## NiAl(110) on LaScO3(001) (orthorhombic perovskite structure)
ML-r2SCAN+rVV10 results
remark: this method failed a lab check
contact angle: 106 degrees

## Os(0001) bonded to Ti-terminated 312 MAX-structured Ti3AlC2(0001)
ML-r2SCAN+rVV10 results
remark: this method failed a lab check
contact angle: 51 degrees